Estimated by a model fitted to DFT

ML-predicted HSE06 gives the Al_Si-Be_i pair in 4H-SiC a binding energy at E_F = the conduction band's bottom of 0.19 eV.

estimated HSE06 gives interstitial Cr and an empty Hf lattice site side by side in ferroelectric orthorhombic HfO2 a binding energy (positive if they attract) (v_Hf(-2) + Cr_i(+2) → v_Hf–Cr_i(0)) of 5.15 eV.

surrogate HSE06 gives a nearest-neighbor pair of interstitial N and a K interstitial in wurtzite GaN (P63mc) an association energy for K_i(+1) + N_i(+1) → K_i–N_i(+2) of -0.39 eV.